Estimated by a model fitted to DFT

Bi₂GeO₅ (100) (Cmc2₁) with a CuMnAs (001) (P4/nmm) overlayer | ML-predicted r2SCAN+rVV10 (remark: this method failed a lab check: work of separation) | work of separation: 1.6 J/m²
ZnP₂ (001) (P4₃2₁2) with a TaO₂ (100) (P4₂/mnm) overlayer | ML-predicted r2SCAN+rVV10 (remark: this method failed a lab check: work of separation) | work of separation: 0.8 J/m²
LiI (110) (Fm3̄m) with a Ta₄AlC₃ (0001) (P6₃/mmc) overlayer | ML-predicted r2SCAN+rVV10 (remark: this method failed a lab check: work of separation) | work of separation: 0.8 J/m²
P63/mmc Ru(10-11) on R-3c Fe2O3(01-12) | ML-predicted r2SCAN+rVV10 (remark: this method failed a lab check: work of separation) | work of separation: 2.2 J/m²
CdSnP₂ (110) (I4̄2d) with a Ti₃InN (100) (Pm3̄m) overlayer | ML-predicted r2SCAN+rVV10 (remark: this method failed a lab check: work of separation) | work of separation: 2.6 J/m²
YFeO₃ (110) (Pnma) with a NdMg₂ (111) (Fd3̄m) overlayer | ML-predicted r2SCAN+rVV10 (remark: this method failed a lab check: work of separation) | work of separation: 2.9 J/m²
TiO₂ (100) (P4₂/mnm) with a RbSmO₂ (0001) (R3̄m) overlayer | ML-predicted r2SCAN+rVV10 | work of separation: 0.5 J/m²
Y₄C₅ (010) (Pbam) with a Rh (110) (Fm3̄m) overlayer | ML-predicted r2SCAN+rVV10 | work of separation: 4.7 J/m²
Ge (100) (Fd3̄m) with a NiS (101̄1) (R3m) overlayer | ML-predicted r2SCAN+rVV10 (remark: this method failed a lab check: work of separation) | work of separation: 1.4 J/m²
BaTiF₆ (101̄0) (R3̄m) with a Ti (0001) (P6₃/mmc) overlayer | ML-predicted r2SCAN+rVV10 (remark: this method failed a lab check: work of separation) | work of separation: 1.2 J/m²
Re (0001)/Ca-terminated orthorhombic perovskite-structured CaSnO₃ (010) interface | ML-predicted r2SCAN+rVV10 (remark: this method failed a lab check: a work of adhesion's change between two substrates) | work of separation: 1.3 J/m²
NdCd (110) (Pm3̄m) with a Ni₃Sn₄ (100) (C2/m) overlayer | ML-predicted r2SCAN+rVV10 | work of separation: 2.6 J/m²
WSi₂ (101) (I4/mmm) with a TaB (010) (Cmcm) overlayer | ML-predicted r2SCAN+rVV10 | work of separation: 4.6 J/m²
InVO₄ (011) (Cmcm) with a PdGe (011) (Pnma) overlayer | ML-predicted r2SCAN+rVV10 (remark: this method failed a lab check: work of separation) | work of separation: 1 J/m²
ScCl₃ (0001) (R3̄) with an Er (101̄0) (P6₃/mmc) overlayer | ML-predicted r2SCAN+rVV10 (remark: this method failed a lab check: work of separation) | work of separation: 0.7 J/m²
Pm-3m Ti3InN(100) on Pm-3m HfRu(100) | ML-predicted r2SCAN+rVV10 | work of separation: 4.4 J/m²